Output of a DFT surrogate for materials that may not exist (not calculations):

| Compound | Space group | Case | Method | Remark | Result |
|---|---|---|---|---|---|
| YH2/ZnO (000-1) metal-semiconductor junction | - | - | ML-r2SCAN with HSE06 band edges | this method failed a lab check | n-SBH 0.09 eV |
| Sb (0001) covered by PdHg (111) | - | - | ML-r2SCAN+rVV10 | this method failed a lab check | W_sep 1.23 J/m^2 |
| TlLaW2O8 | C2/m, monoclinic | W on the Tl site | ML-DD-RSH-CAM | further charges may be stable | (+/0) level relative to the valence band maximum 4.01 eV |
| TiCoCuGa | F-43m | - | ML-r2SCAN meta-GGA | - | E_f -0.33 eV atom⁻¹ |
| LaAlO3/LaGaO3 heterostructure (substrate: LaLuO3(001)) | - | - | an ML model of a dielectric-dependent hybrid+SOC | this method failed a lab check | barrier height for holes going from LaAlO3 to LaGaO3 0.16 eV |
| Ca4Ir (112) surface | I4_1/amd, tetragonal | - | ML-RPBE | - | CH3 adsorption energy (RPBE) 0.40 eV |
| monolayer WSi2N4 on TaS2 | - | - | ML-r2SCAN+rVV10 with HSE06 band edges | this method failed a lab check | n-SBH 2.40 eV |
| amorphous ZrxSi1−xO2 (x = 0.9)/InSb gate stack | - | - | ML-r2SCAN with hybrid band edges | a learned potential made the glass; this method failed a lab check | barrier height for electrons going from InSb to Zr0.9Si0.1O2 2.84 eV |
| Co (0001) on top of ThO2 (110) (fluorite type) | - | - | ML-r2SCAN+rVV10 | this method failed a lab check | W_sep 1.20 J/m^2 |
| a-SnO2–GeO2–WO3 (58 mol% SnO2, 25 mol% GeO2, 17 mol% WO3) | - | - | ML-r2SCAN with HSE06's shift | a learned potential made the glass; this method failed a lab check | estimated Tauc gap 3.42 eV |
| Na2HfZrO5 | Pnna, orthorhombic | - | ML-r2SCAN meta-GGA | without LO-TO splitting | maximum zone-center phonon frequency (no LO-TO splitting) 803 cm⁻¹ |
| a-Si0.61B0.35Al0.04O1.38N0.28 | - | - | ML-r2SCAN+rVV10 | a learned potential made the glass | mass per unit volume 2.20 g/cm3 |